Within ML-r²SCAN+rVV10, a-In2O3-MgO-Al2O3 (38.7 mol% MgO and 5.6 mol% Al2O3, balance In2O3) (remark: a learned potential made the glass) is found to have a per-atom formation energy of -2.09 eV per atom.

Within ML-r²SCAN, amorphous Fe47B46Ta7 (remark: a learned potential made the glass) is found to have a per-atom formation energy of -0.06 eV per atom.

Within ML-r²SCAN, Fe77P17Ni6 metallic glass (remark: a learned potential made the glass) is found to have a per-atom formation energy of -0.08 eV per atom.

Within ML-r²SCAN+rVV10, a-Nb2O5-SiO2-La2O3 (33.3 mol% SiO2 and 5 mol% La2O3, balance Nb2O5) (remark: a learned potential made the glass) is found to have a per-atom formation energy of -2.92 eV per atom.

a-Y0.6Si0.33Sr0.07O0.83N0.53 was studied in ML-r²SCAN+rVV10 (remark: a learned potential made the glass), where its per-atom formation energy equals -2.77 eV per atom.

Within ML-r²SCAN+rVV10, a-Zr0.84Al0.08Ba0.08O1.37N0.34 (remark: a learned potential made the glass) is found to have a per-atom formation energy of -3.18 eV per atom.

Within ML-r²SCAN+rVV10, a-Te43As30Mg27 (remark: a learned potential made the glass) is found to have a per-atom formation energy of -0.35 eV per atom.

amorphous Cu66Sc34 oxide was studied in ML-r²SCAN+rVV10 (remark: a learned potential made the glass), where its per-atom formation energy equals -2.18 eV per atom.

Within ML-r²SCAN+rVV10, amorphous Zn63Ga30Ge7 oxide (remark: a learned potential made the glass) is found to have a per-atom formation energy of -1.73 eV per atom.

Within ML-r²SCAN, a-B50Ta42N5Nb3 (remark: a learned potential made the glass) is found to have a per-atom formation energy of -0.43 eV per atom.

amorphous Ta2O5/ZrO2-doped HfO2 (15.6 mol% Ta2O5 and 5.8 mol% ZrO2) was studied in ML-r²SCAN+rVV10 (remark: a learned potential made the glass), where its per-atom formation energy equals -3.53 eV per atom.

a-Ta2O5-BaO-TeO2 (28.2 mol% Ta2O5 and 21.8 mol% TeO2, balance BaO) was studied in ML-r²SCAN+rVV10 (remark: a learned potential made the glass), where its per-atom formation energy equals -2.87 eV per atom.

Within ML-r²SCAN+rVV10, a-Te65Ga19Se16 (remark: a learned potential made the glass) is found to have a per-atom formation energy of -0.14 eV per atom.

Within ML-r²SCAN, Ca76Ge24 metallic glass (remark: a learned potential made the glass) is found to have a per-atom formation energy of -0.23 eV per atom.

Within ML-r²SCAN+rVV10, a-SiO2-GeO2-MgO (35 mol% GeO2 and 29 mol% MgO, balance SiO2) (remark: a learned potential made the glass) is found to have a per-atom formation energy of -2.50 eV per atom.

Within ML-r²SCAN+rVV10, a-SiO2-Na2O-HfO2-CaO (13.9 mol% HfO2, 10.7 mol% CaO and 7 mol% Na2O, balance SiO2) (remark: a learned potential made the glass) is found to have a per-atom formation energy of -3.07 eV per atom.

Within ML-r²SCAN+rVV10, a-Mg0.62B0.31W0.07O0.58N0.48 (remark: a learned potential made the glass) is found to have a per-atom formation energy of -1.96 eV per atom.

Within ML-r²SCAN+rVV10, amorphous Ba57Si24Sn19 oxide (remark: a learned potential made the glass) is found to have a per-atom formation energy of -2.88 eV per atom.

Mo70Ta25Ni5 metallic glass was studied in ML-r²SCAN (remark: a learned potential made the glass), where its per-atom formation energy equals 0.24 eV per atom.

Within ML-r²SCAN+rVV10, a-B58Si35O7 (density 3.125 g/cm³) (remark: a learned potential made the glass) is found to have a per-atom formation energy of 0.12 eV per atom.

Within ML-r²SCAN+rVV10, a-Hf0.97Mg0.03O1.24N0.48 (remark: a learned potential made the glass) is found to have a per-atom formation energy of -3.12 eV per atom.

Within ML-r²SCAN+rVV10, amorphous Ge29Se34Te37 (remark: a learned potential made the glass) is found to have a per-atom formation energy of -0.06 eV per atom.

a-TeO2-Al2O3-TiO2 (29 mol% Al2O3 and 6.5 mol% TiO2, balance TeO2) was studied in ML-r²SCAN+rVV10 (remark: a learned potential made the glass), where its per-atom formation energy equals -2.05 eV per atom.

Within ML-r²SCAN+rVV10, a-C0.95H0.05 (density 2.857 g/cm³) (remark: a learned potential made the glass) is found to have a per-atom formation energy of 0.57 eV per atom.

a-Ta2O5-Al2O3-SiO2 (38.1 mol% Al2O3 and 23 mol% SiO2, balance Ta2O5) was studied in ML-r²SCAN+rVV10 (remark: a learned potential made the glass), where its per-atom formation energy equals -3.07 eV per atom.

Within ML-r²SCAN+rVV10, a-Se63As29Hf8 (remark: a learned potential made the glass) is found to have a per-atom formation energy of -0.24 eV per atom.

Within ML-r²SCAN+rVV10, amorphous Hf64N28Ti8 oxide (remark: a learned potential made the glass) is found to have a per-atom formation energy of -3.19 eV per atom.

Within ML-r²SCAN+rVV10, amorphous La88Hf12 oxide (remark: a learned potential made the glass) is found to have a per-atom formation energy of -3.69 eV per atom.

Within ML-r²SCAN+rVV10, a-Se56As27Y10Si7 (remark: a learned potential made the glass) is found to have a per-atom formation energy of -0.40 eV per atom.

Within ML-r²SCAN+rVV10, amorphous Zn66W23Hf11 oxide (remark: a learned potential made the glass) is found to have a per-atom formation energy of -2.08 eV per atom.

Within ML-r²SCAN+rVV10, amorphous Ga88Se12 oxide (remark: a learned potential made the glass) is found to have a per-atom formation energy of -1.95 eV per atom.

Within ML-r²SCAN+rVV10, a-Se64Sb26Te10 (remark: a learned potential made the glass) is found to have a per-atom formation energy of -0.07 eV per atom.